Neural-network predictions

amorphous Ni64Ti36 | ML-DFT (r2SCAN) (remark: a learned potential made the glass) | energy of formation -0.31 eV atom⁻¹